Predictions of a model fitted to DFT:

Ca2(BrO3)(OH)3 in P-62m, La on Ca's site; ML-hybrid DFT (HSE06) (remark: further charges may be stable); (+1/0) defect level above the top of the valence band: 3.95 eV